Neural-network predictions for known or invented materials:

With ML-r2SCAN+rVV10, we obtain for the monoclinic HfSe3(001)/hexagonal Si3N4(10-10) interface (remark: this method failed a lab check) a separation work of 0.50 J m-2.
Calculations on monolayer α-In2Se3 (octahedral In down) supported on Bi(0001) with ML-r2SCAN+rVV10 with HSE06 band edges (remark: this method failed a lab check) yield a Schottky barrier Φ_n of -0.43 eV.
Calculations on a Hf2Ni/GaN(000-1) Schottky junction with ML-r2SCAN with HSE06 band edges (remark: this method failed a lab check) yield a Schottky barrier Φ_n of 0.55 eV.
With ML-r2SCAN+rVV10, we obtain for Ca21Mg14As14PbS16 in P1, #1 an electron effective mass m* of 0.61 mₑ.
With ML-r2SCAN, we obtain for GdCuSb2 in P4/nmm an elastic shear modulus of 32.9 GPa.
With ML-r2SCAN, we obtain for Ga11Co9Rh3 in C2221, #20 an estimated band gap of 0.00 eV.
With ML-r2SCAN+rVV10 with HSE06 band edges, we obtain for I41md NbAs(101) on Pmc21 AlGaN2(100) [wurtzite (11-20)], fit 3 (remark: this method failed a lab check) a Schottky barrier Φ_n of 1.78 eV.
With ML-r2SCAN, we obtain for ordered Ti3Si0.5Ge1.5Os5 in P3c1, #158 (remark: without LO-TO splitting) a top zone-centre optical mode of 343 cm-1.